Hf2PAs3 [P-4m2]
functional: ML-DFT-r2SCAN
elastic shear modulus: 61 GPa

copper zinc indium selenide CuZn2InSe4 [I-42m], N substituting for Se (N_Se)
functional: ML-r2SCAN with HSE06 band edges
remark: further charges may be stable
E(0/-) - E_VBM: 0.19 eV

BaNbO2N [P4mm]
functional: ML-r2SCAN, quasi-harmonic to first order
αV/3 at 300 K (r2SCAN): 8.2 ×10⁻⁶ K⁻¹

amorphous Ge29Sb18Ga6S47
functional: ML-r2SCAN+rVV10
remark: a learned potential made the glass
Young's modulus E: 33.0 GPa